# Properties predicted by machine learning (not simulated directly)

| Formula | Space group | Case | Theory | Remark | Result |
|---|---|---|---|---|---|
| Si-ended lanthanum oxyorthosilicate (010)–tin(100) interface | - | - | ML-r2SCAN+rVV10 | this method failed a lab check | interfacial work of separation 0.54 J/m² |
| Sc$_{2}$SrS | R-3m | (10-14) facet | ML-DFT-r2SCAN | - | work function Φ 2.80 eV |
| Li$_{2}$Mg$_{2}$Te$_{3}$ | Cmcm | - | ML-DFT-r2SCAN | - | effective mass (holes) 1.04 m_0 |
| interface of silver niobate with KTa$_{0.5}$Nb$_{0.5}$O$_{3}$, coherently strained to (001)-oriented PbSnO$_{3}$ | - | - | an ML model of a dielectric-dependent hybrid + SOC | this method failed a lab check | E$_{v}$(AgNbO$_{3}$) - E$_{v}$(KTa$_{0.5}$Nb$_{0.5}$O$_{3}$) 0.62 eV |